Machine-learning estimates for possibly hypothetical materials (not first-principles results)

| Formula | Space group | Case | Theory | Remark | Result |
|---|---|---|---|---|---|
| a-Si0.46Al0.46Ti0.08O1.04N0.49 | - | - | an ML model of a learned potential | - | mass density 2.8 g/cm3 |
| NbYSi4 | Pbam, no. 55 | neutral point defect V_Y, under yttrium-rich conditions | ML-r2SCAN | - | formation enthalpy 4.0 eV |
| film of Cd(0001) on NaCl(001) | - | - | ML-r2SCAN+rVV10 | this method failed a lab check | reversible work per unit area to separate the interface into two free surfaces 0.3 J m-2 |
| ordered Ba0.25Ca0.75SiO3 | Imma, no. 74 | - | ML-r2SCAN | - | predicted Eg 4.9 eV |
| Sn3K8Se11 | C2, no. 5 | - | ML-r2SCAN | - | isotope-pure κph at room temperature, averaged over directions (BTE, r2SCAN) 0.3 W m⁻¹ K⁻¹ |
| Bi2Ag4Sr(20-25) surface | R-3m, no. 166 | - | ML-r2SCAN | - | electron work function 3.8 eV |
| Bi3Sc4Te(201) surface | Cmmm, no. 65 | - | ML-PBEsol | - | electron work function 3.8 eV |
| Zr82Nb18 metallic glass (at.%) | - | - | ML-r2SCAN | a learned potential made the glass | mass density 6.8 g/cm3 |
| HfSi13 | Fm-3c, no. 226 | - | ML-r2SCAN | - | Drude plasma energy ħΩ_p 2.0 eV |
| two-layer Cr3Se4 slab | - | - | ML-r2SCAN+rVV10 | this method failed a lab check | energy per unit area required to separate the layers 0.37 J m-2 |
| TaNaCs2Se4 | Fddd, no. 70 | - | ML-r2SCAN+rVV10 | - | enthalpy of formation -1.3 eV/atom |
| a-(TiO2)0.529(HfO2)0.322(Al2O3)0.149 | - | - | ML-r2SCAN+rVV10 | a learned potential made the glass | mass density 5.5 g/cm3 |
| film of Rh(111) on Co-ended CoSi(111) | - | - | ML-r2SCAN+rVV10 | this method failed a lab check | reversible work per unit area to separate the interface into two free surfaces 4.3 J m-2 |
| film of CuAu(101) on layered boron nitride-structured BN(0001) | - | - | ML-r2SCAN+rVV10 with HSE06 band edges | - | n-SBH 3.5 eV |
| V3CsP4 | C2/m, no. 12 | - | ML-r2SCAN | - | bulk modulus B 49 GPa |
| SrAcGeCl | R-3m, no. 166 | - | ML-r2SCAN+rVV10 | - | CBM effective mass 0.4 mₑ |